Estimated by a model fitted to DFT

formula	method	work of separation [J/m²]
I4/mcm CoSn2(100) on Cmcm CaAg(010)	ML-predicted r2SCAN+rVV10	1.94
SmSF(001) (P4/nmm) deposited on GaSb(100) (F-43m)	ML-predicted r2SCAN+rVV10	0.36